- Y2SiO4Se (space group Pbcm), As on Si's site, in the growth that favours it most: ML-r2SCAN with HSE06 band edges (remark: further charges may be stable) formation energy ΔE_f with the Fermi level at the center of the bandgap 1.65 eV
- TiMoSe2S2 (space group P-6m2), N on Se's site, in the growth that favours it most: ML-r2SCAN+rVV10 with HSE06 band edges (remark: further charges may be stable) formation energy ΔE_f with the Fermi level at the center of the bandgap 1.34 eV
- Cd2GaSbP4 (space group I-4), Te-on-Sb substitution (Te_Sb), in the growth regime where the defect forms most readily: ML-r2SCAN with HSE06 band edges (remark: further charges may be stable) formation energy ΔE_f with the Fermi level at the center of the bandgap 0.83 eV
- MgZnGe2P4 (space group I-4), interstitial Cl atom (Cl_i): an ML model of the study of a defect (r2SCAN, against HSE06's band edges) (remark: further charges may be stable) formation energy of the defect with the Fermi level at mid-gap, under growth conditions that favour it 3.62 eV
- Ni2In2O5 (space group Ima2), native O interstitial (O_i), in the growth regime where the defect forms most readily: ML-r2SCAN with HSE06 band edges (remark: further charges may be stable) formation energy ΔE_f with the Fermi level at the center of the bandgap 1.79 eV
- AgScO2 (space group R-3m), Sn-on-Ag substitution (Sn_Ag): an ML model of the study of a defect (r2SCAN, against HSE06's band edges) (remark: further charges may be stable) formation energy of the defect with the Fermi level at mid-gap, under growth conditions that favour it 3.58 eV
- Ca2AgBiS4 (space group Fmm2), Li on Ca's site, in the growth that favours it most: ML-r2SCAN with HSE06 band edges (remark: further charges may be stable) formation energy ΔE_f with the Fermi level at the center of the bandgap -0.16 eV
- RaGd4Sb2O12 (space group P3), La-on-Gd substitution (La_Gd), in the growth regime where the defect forms most readily: ML-r2SCAN with HSE06 band edges (remark: further charges may be stable) formation energy ΔE_f with the Fermi level at the center of the bandgap 0.17 eV
- Ba2Ca(BO3)2 (space group C2/m), Be-on-B substitution (Be_B), in the growth regime where the defect forms most readily: ML-r2SCAN with HSE06 band edges (remark: further charges may be stable) formation energy ΔE_f with the Fermi level at the center of the bandgap -0.25 eV
- Na5ReO6 (space group Immm), Re monovacancy (V_Re), in the growth regime where the defect forms most readily: ML-r2SCAN with HSE06 band edges (remark: further charges may be stable) formation energy ΔE_f with the Fermi level at the center of the bandgap 5.63 eV
- Sb3AsS6 (space group Pmc2_1), Ga-on-As substitution (Ga_As): an ML model of the study of a defect (r2SCAN+rVV10, against HSE06's band edges) (remark: further charges may be stable) formation energy of the defect with the Fermi level at mid-gap, under growth conditions that favour it 0.48 eV
- Ca6HfO8 (space group Fm-3m), Sr-on-Ca substitution (Sr_Ca), in the growth regime where the defect forms most readily: ML-r2SCAN with HSE06 band edges (remark: further charges may be stable) formation energy ΔE_f with the Fermi level at the center of the bandgap 0.32 eV